# Neural-network predictions for real and hypothetical materials (not simulated directly)

Q: What does ML-r²SCAN+rVV10 give for trigonal Sb$_{2}$Te(0001) on a GeC(110) (F$\bar{4}$3m) substrate (remark: this method failed a lab check)?
A: The interfacial work of separation is 1.2 J/m^2.

Task: estimate the ML-r²SCAN+rVV10 result for hexagonal Re(10$\bar{1}$0) on a cubic GaAs(110) substrate, fit 2 (remark: this method failed a lab check).
Answer: interfacial work of separation 2.7 J/m^2